Estimated by a model fitted to DFT

film of face-centered cubic Pb(100) on body-centered cubic Na(111) by ML-r²SCAN+rVV10 => work of separation per unit area 0.86 J m⁻²
film of tetragonal FePt(100) on face-centered cubic Ac(110) by ML-r²SCAN+rVV10 => work of separation per unit area 3.16 J m⁻²
film of hexagonal Ti(0001) on cubic PrH₂(111) by ML-r²SCAN+rVV10 => work of separation per unit area 2.4 J m⁻²
Fm-3m NdTe(100) on Pmn21 Cu2MgSiS4(010) by ML-r²SCAN+rVV10 (remark: this method failed a lab check: work of separation) => work of separation per unit area 0.56 J m⁻²